Estimates for ideal, clean interfaces

| crystal | functional | remark | work of separation [J/m²] |
|---|---|---|---|
| orthorhombic TiSi (210)/rock-salt HoN (100) interface | surrogate r²SCAN+rVV10 | this method failed a lab check: work of separation | 1.9 |